According to ML-r²SCAN+rVV10 with HSE06 band edges, hafnium diselenide monolayer supported on scandium (0001) (remark: this method failed a lab check) has an n-type Schottky barrier height of 0.16 eV. According to ML-r²SCAN+rVV10 with HSE06 band edges, phosphorene monolayer supported on Nb2CS2 (remark: this method failed a lab check) has an n-type Schottky barrier height of 1.31 eV. According to ML-r²SCAN+rVV10 with HSE06 band edges, h-BN monolayer supported on zirconium silicon selenide (remark: this method failed a lab check) has an n-type Schottky barrier height of 3.78 eV. According to ML-r²SCAN+rVV10 with HSE06 band edges, monolayer WS2 on Ag(111) (remark: this method failed a lab check) has an n-type Schottky barrier height of 0.42 eV. According to ML-r²SCAN+rVV10 with HSE06 band edges, zirconium trisulfide monolayer supported on molybdenum disilicide (110) (remark: this method failed a lab check) has an n-type Schottky barrier height of 0.10 eV. According to ML-r²SCAN+rVV10 with HSE06 band edges, monolayer h-BN on Nb2CS2 (remark: this method failed a lab check) has an n-type Schottky barrier height of 3.98 eV. According to ML-r²SCAN+rVV10 with HSE06 band edges, monolayer WS2 on Ni(111) (remark: this method failed a lab check) has an n-type Schottky barrier height of 0.82 eV. According to ML-r²SCAN+rVV10 with HSE06 band edges, tungsten disulfide monolayer supported on antimony (01-12) (remark: this method failed a lab check) has an n-type Schottky barrier height of 0.52 eV. According to ML-r²SCAN+rVV10 with HSE06 band edges, α-In2Se3 monolayer (octahedral indium down) supported on palladium ditelluride (remark: this method failed a lab check) has an n-type Schottky barrier height of -0.30 eV. According to ML-r²SCAN+rVV10 with HSE06 band edges, zirconium nitride chloride monolayer supported on nickel (100) (remark: this method failed a lab check) has an n-type Schottky barrier height of 0.06 eV. At the ML-r²SCAN+rVV10 with HSE06 band edges level, zirconium trisulfide monolayer supported on lead (110) (remark: this method failed a lab check) shows an n-type Schottky barrier height of 0.06 eV. According to ML-r²SCAN+rVV10 with HSE06 band edges, monolayer PtTe2 on PtTe (remark: this method failed a lab check) has an n-type Schottky barrier height of 0.79 eV. According to ML-r²SCAN+rVV10 with HSE06 band edges, platinum disulfide monolayer supported on arsenic (01-12) (remark: this method failed a lab check) has an n-type Schottky barrier height of 0.59 eV. According to ML-r²SCAN+rVV10 with HSE06 band edges, monolayer ZrSe2 on Re(0001) (remark: this method failed a lab check) has an n-type Schottky barrier height of 0.30 eV. According to ML-r²SCAN+rVV10 with HSE06 band edges, monolayer MoSSe (S side down) on Hf(10-10) (remark: this method failed a lab check) has an n-type Schottky barrier height of 0.98 eV. At the ML-r²SCAN+rVV10 with HSE06 band edges level, monolayer PtS2 on PdTe2 (remark: this method failed a lab check) shows an n-type Schottky barrier height of 0.74 eV.